Machine-learning estimates, not calculations

formula & theory & remark & work of separation [J/m²] \\
\hline
I-42d CuAlTe2(103) on R-3m NaScO2(0001) & ML-estimated r2SCAN+rVV10 & - & 0.56 \\
Mg(10$\bar{1}$0) on a SrO(100) substrate & ML-estimated r2SCAN+rVV10 & this method failed a lab check: work of separation & 0.64 \\
Ta$_4$N$_5$(100) on a CoGa$_3$(001) substrate & ML-estimated r2SCAN+rVV10 & - & 2.48 \\
VB(010) on a V$_2$B$_3$(010) substrate & ML-estimated r2SCAN+rVV10 & - & 8.33 \\
BaPd(111) on a Pt(111) substrate & ML-estimated r2SCAN+rVV10 & - & 2.81 \\
LiTa$_3$O$_8$(010) on a Sr$_2$Ge(100) substrate & ML-estimated r2SCAN+rVV10 & - & 1.46 \\
Tl(0001)–MoB(110) (α-MoB structure) interface & ML-estimated r2SCAN+rVV10 & this method has passed no lab check, and failed one on pairs that react & 1.58 \\
HfB$_{12}$(100) on a Ni$_2$Si(100) substrate & ML-estimated r2SCAN+rVV10 & - & 4.23 \\
Pm-3m BaNbO3(110) on P-62m Pd2Ge(10-10) & ML-estimated r2SCAN+rVV10 & - & 1.43 \\
Pbcn AlTaO4(010) on R-3m YOF(0001) & ML-estimated r2SCAN+rVV10 & - & 1.33 \\
CaHCl(001) on a LaOCl(001) substrate & ML-estimated r2SCAN+rVV10 & - & 0.2 \\
Mg(0001) on HfC(001) (rock salt structure) & ML-estimated r2SCAN+rVV10 & this method has passed no lab check, and failed one on pairs that react & 1.53 \\
Sr(001)–ZnTiO$_3$(10$\bar{1}$4) (ilmenite structure) interface & ML-estimated r2SCAN+rVV10 & this method failed a lab check: a work of adhesion's change between two substrates & 1.49 \\
Rh(111) on Ni2Si(101) (Co2Si structure) & ML-estimated r2SCAN+rVV10 & this method has passed no lab check, and failed one on pairs that react & 4.69 \\
P6/mmm SrPd5(0001) on P-3m1 Ta2C(0001) & ML-estimated r2SCAN+rVV10 & - & 5.46 \\
P63cm YInO3(10-10) on Fm-3m CaTe(100) & ML-estimated r2SCAN+rVV10 & - & 1.46 \\